Estimated by a model fitted to DFT

| formula | space group | system | method | remark | result |
|---|---|---|---|---|---|
| rutile GeO2 | - | pair made of Ge-site As and Ge-site Fe | estimated HSE06 | - | binding energy (positive if they attract) (between neutral defects) 2.98 eV |
| diamond-cubic Si | Fd-3m, cubic | Si-vacancy-assisted migration of Si-site As, singly positive | ML-predicted HSE06 | - | migration barrier 1.15 eV |
| monoclinic ZrO2 | P21/c | Ge on Zr's site next to Te on O's site | estimated HSE06 | shallow levels aren't counted | transition level below conduction band (0/-2) 1.16 eV |
| 2H-WS2 | - | pair made of W-site Zn and interstitial Co | surrogate HSE06 | shallow levels aren't counted | transition level above valence band (0/-1) 0.22 eV |
| Si2N2O | Cmc21 | Ge on Si's site next to interstitial C | estimated HSE06 | shallow levels aren't counted | transition level above valence band (+2/+1) 1.01 eV |
| monoclinic hafnium zirconium oxide (HfZrO4) | Pc, monoclinic | pair made of Hf-site Sr and a missing Zr atom, an ordered alloy | surrogate HSE06 | shallow levels aren't counted | transition level above valence band (-4/-6) 2.51 eV |
| wurtzite BeO | P6_3mc, hexagonal | pair made of O-site S and interstitial H | ML-HSE06 | - | binding energy (positive if they attract) (S_O(+2) + H_i(+1) → S_O–H_i(+3)) -1.01 eV |
| monoclinic HfO2 | P2_1/c, monoclinic | N diffusing interstitially, triply positive | estimated r2SCAN | - | migration barrier 1.94 eV |
| ZnTe | F-43m | Fe migration by the interstitial mechanism, zinc-blende, charge +1 | surrogate r2SCAN | - | migration barrier 0.3 eV |
| quartz (SiO2) | P3_221, trigonal | pair made of a missing O atom and interstitial C | ML-predicted HSE06 | shallow levels aren't counted | transition level above valence band (+1/0) 3.41 eV |
| 4H-SiC | P6_3mc, hexagonal | pair made of Si-site S and Si-site vanadium | ML-estimated HSE06 | - | binding energy (positive if they attract) (S_Si(+1) + vanadium_Si(0) → S_Si–vanadium_Si(+1)) 1.15 eV |
| zincblende CdTe | F-43m, cubic | N diffusing interstitially, singly positive | surrogate r2SCAN | - | migration barrier 0.8 eV |
| theta-Al2O3 | C2/m, monoclinic | pair made of interstitial C and interstitial C | estimated HSE06 | - | binding energy (positive if they attract) (C_i(-2) + C_i(-2) → C_i–C_i(-4)) -0.29 eV |
| wurtzite GaN | P63mc | O on N's site next to interstitial Cu | ML-estimated HSE06 | - | binding energy (positive if they attract) (between neutral defects) 1.18 eV |
| zincblende AlAs | F-43m, cubic | As-vacancy-assisted migration of As-site N, singly negative | ML-r2SCAN | - | migration barrier 2.61 eV |
| wurtzite ZnO | P6_3mc, hexagonal | pair made of O-site C and O-site Si | estimated HSE06 | shallow levels aren't counted | transition level above valence band (+3/+2) 0.7 eV |